ML-r²SCAN gives the CdZnTe2(110)/CuSe2 interface an areal energy density of the interface of 0.25 J/m^2. ML-HSE06 with spin–orbit coupling gives In0.4375Ga0.5625As/Al0.25Ga0.75As0.5625Sb0.4375 on InP(001) (remark: this method failed a lab check) a barrier height for electrons going from In0.4375Ga0.5625As to Al0.25Ga0.75As0.5625Sb0.4375 of 0.63 eV. ML-r2SCAN+rVV10 predicts that KHf2Te6 (Amm2) has a ΔHf of -0.87 eV atom⁻¹. ML-HSE06 with spin–orbit coupling predicts that the In0.5625Al0.4375P/Si heterojunction, coherently strained to (001)-oriented Ge (remark: this method failed a lab check) has a barrier height for holes going from In0.5625Al0.4375P to Si of -0.54 eV. ML-r²SCAN gives the α-Ga2O3(0001)/Tl interface an areal energy density of the interface of 1.11 J/m^2. ML-r2SCAN+rVV10 predicts that As2F4O5Te2(100) (I-4) has a γ_surf of 0.27 J/m^2. ML-r2SCAN+rVV10 with HSE06 band edges gives monoclinic Co2Al9(101) on top of rhombohedral KPrTe2(0001) (remark: this method failed a lab check; 4f levels left out) an n-type SBH of 0.80 eV. ML-r2SCAN+rVV10 with HSE06 band edges predicts that the cubic Gd2O3(110)/orthorhombic antiperovskite Sr3SiO(010) interface (remark: 4f levels left out) has a barrier height for holes going from Gd2O3 to Sr3SiO of -4.24 eV.